Approximate values: calculated results with some random noise added.

For the E_seg (from bulk Si) for Se replacing Ge or Si at the interface between Si0.75Ge0.25 and the Si(001) substrate (impurity sheet density 1.69×10¹⁴ cm⁻²) (remark: the alloy is an ordered stand-in), the approximate DFT-HSE06 value is -0.1 eV.
In the case of the tetragonal TmOI(001)/rhombohedral Ba3Nb2O8(01-12) interface (remark: 4f levels left out), the electron barrier from Ba3Nb2O8 into TmOI from approximate r2SCAN+rVV10 with HSE06 band edges is -1.90 eV.
Approximate PBE0 puts the ε(2+/+) − E_v for the (V_O + Al_Hf) complex in ordered Hf0.5Zr0.5O2 (Pc, monoclinic, chemically ordered alloy) at 1.24 eV.
With exchange and correlation described by approximate DFT-r2SCAN, the formation energy of a vacancy for vacancy-mediated vanadium diffusion on the nickel sublattice in fcc nickel (Fm-3m, cubic) is 1.87 eV.
The approximate PBE0 prediction for the ε(2+/+) − E_v of the (V_O + Si_Al) complex in alpha-aluminum oxide (remark: Si_Al–v_O can rearrange into a lower defect) is 4.4 eV.
Result for Sn incorporated on Al or Ga sites at the Al0.25Ga0.75N/GaN(0001) heterojunction interface (impurity sheet density 2.85×10¹⁴ cm⁻²), approximate DFT-HSE06 level, energy of segregation to the interface from within GaN: about 0.0 eV.
Within the approximate r2SCAN with HSE06 band edges approximation, the n-type Schottky barrier for SiGe(110) covered by ZrCo (remark: this method failed its lab check) takes the value 0.07 eV.
